Task: estimate the ML-r²SCAN+U result for Nd4Sm2Cd2CuO12 (P-1) (remark: 4f moments left out).
Answer: magnetic moment 0.00 μ_B/atom

Task: estimate the ML-r²SCAN+rVV10 result for a film of monoclinic HfO2(10-1) on ilmenite-type CaSnO3(0001).
Answer: shortest film–substrate distance 2.1 Å